{"formula": "MgPtLa", "sg": "P-62m", "xc": "ML-r2SCAN meta-GGA", "ρλ [×10⁻¹⁶ Ω m²]": 17.5}
{"formula": "Ir4Pd2Pt3", "sg": "C2/m", "xc": "ML-r2SCAN meta-GGA", "ρλ [×10⁻¹⁶ Ω m²]": 7.4}
{"formula": "BaMoCoP2", "sg": "I-4m2", "xc": "ML-r2SCAN meta-GGA", "ρλ [×10⁻¹⁶ Ω m²]": 24.0}
{"formula": "Zr5Sc3Co3Ni12Rh3", "sg": "R3", "xc": "ML-r2SCAN meta-GGA", "ρλ [×10⁻¹⁶ Ω m²]": 24.1}
{"formula": "ZrP2", "sg": "P63/mmc", "xc": "ML-r2SCAN meta-GGA", "ρλ [×10⁻¹⁶ Ω m²]": 28.5}
{"formula": "Nb2Al", "sg": "P-3m1", "xc": "ML-r2SCAN meta-GGA", "ρλ [×10⁻¹⁶ Ω m²]": 11.0}
{"formula": "Cu6Ag", "sg": "I4/mmm", "xc": "ML-r2SCAN meta-GGA", "ρλ [×10⁻¹⁶ Ω m²]": 7.6}
{"formula": "Ca4La2Ge3Pb9", "sg": "Pmm2", "xc": "ML-r2SCAN meta-GGA", "ρλ [×10⁻¹⁶ Ω m²]": 23.4}